formula, space group, method, result
YIn(PO4)2, I-4m2, ML-DD-r²SCANH with spin-orbit coupling, predicted band gap Eg 7.31 eV
Sc3Hf2O4, C2/m, ML-GGA-PBEsol, intrinsic resistivity at 300 K 62 micro-ohm cm
Sn2O3Te, P4/nmm, ML-r²SCAN+rVV10, shear modulus of elasticity 36.6 GPa
Pt5Te7, P3m1, ML-r²SCAN, free-carrier plasma frequency 3.59 eV